Values estimated by a neural network for materials that may not exist (not first-principles results):

When the (213) surface of WBAl (I41/amd) is calculated with ML-RPBE, the RPBE ΔE$_{ads}$(*H) is -0.58 eV.

When Fe and Au on each other's sites in AuFe (P4/mmm) (charge: 0) is calculated with ML-r2SCAN, the defect formation energy E$_{form}$ of a closely spaced antisite pair is 0.43 eV.

When HfMoO$_5$ (Pnma) is calculated with ML-r2SCAN, the shear modulus μ is 34.2 GPa.

When F$_{i}$ in Li$_2$TeF$_6$ (P-31m) (in the growth regime where the defect forms most readily) is calculated with ML-r2SCAN with HSE06 band edges (remark: further charges may be stable), the formation energy for E$_F$ in the middle of the band gap is 0.08 eV.

When ZrFe$_{15}$P$_{64}$ (C2) is calculated with ML-r2SCAN, the estimated energy band gap is 0.45 eV.

We ran ML-r2SCAN on amorphous La51Te28Zr21 oxynitride with 31% N (remark: a learned potential made the glass) and found that its total dielectric constant (electronic + ionic) is 23.8.

We ran ML-HSE06 + SOC on an In$_{0.875}$Ga$_{0.125}$As$_{0.75}$Sb$_{0.25}$/In$_{0.25}$Al$_{0.5}$Ga$_{0.25}$Sb heterostructure, (001) orientation, at the in-plane lattice constant of Al$_{0.375}$Ga$_{0.625}$Sb (remark: this method failed a lab check) and found that its VBO (In$_{0.875}$Ga$_{0.125}$As$_{0.75}$Sb$_{0.25}$ − In$_{0.25}$Al$_{0.5}$Ga$_{0.25}$Sb) is -0.23 eV.

We ran ML-HSE06 on the K$_2$BeSiS$_4$ (110) surface (C2/c) (from the bulk band edges) and found that its VBM depth below vacuum is 5.16 eV.

When C12H22N6O10 (C2/c) is calculated with ML-r2SCAN+rVV10, the conduction-band effective mass is 7.9 m_0.

We ran ML-r2SCAN with hybrid band edges on the GaN–a-In$_{0.8}$Y$_{0.2}$O$_{0.91}$N$_{0.39}$ interface (remark: a learned potential made the glass; this method failed a lab check) and found that its CBO (In$_{0.8}$Y$_{0.2}$O$_{0.91}$N$_{0.39}$ minus GaN) is -1.33 eV.

When amorphous 70Al$_2$O$_3$·22K$_2$O·8In$_2$O$_3$ is calculated with ML-r2SCAN with HSE06's shift (remark: a learned potential made the glass; this method failed a lab check), the estimated Tauc-plot optical bandgap is 4.39 eV.

We ran ML-r2SCAN on KEu$_2$Si$_4$O$_{10}$F (P2$_1$/c) (remark: without LO-TO splitting) and found that its maximum zone-center phonon frequency (no LO-TO splitting) is 1143 cm-1.

We ran ML-r2SCAN on YPt$_2$Si$_2$ (P4/nmm) and found that its intrinsic resistivity at 300 K is 31.4 μΩ cm.

We ran ML-HSE06 on Ni$_{Ta}$ in TaNi$_3$AsSe$_4$S$_4$ (P-1) (remark: further charges may be stable) and found that its (-/0) defect level above the top of the valence band is 0.62 eV.

When an AlAsP (P content 37.5%)/Al$_{0.25}$Ga$_{0.75}$As$_{0.1875}$P$_{0.8125}$ heterostructure, (001) orientation, at the in-plane lattice constant of InP is calculated with ML-HSE06 + SOC (remark: this method failed a lab check), the CBO (Al$_{0.25}$Ga$_{0.75}$As$_{0.1875}$P$_{0.8125}$ − AlAs$_{0.625}$P$_{0.375}$) is 0.01 eV.

We ran ML-r2SCAN on a dilute Nb dopant in W and found that its solution energy referenced to the solute's elemental chemical potential is -0.31 eV.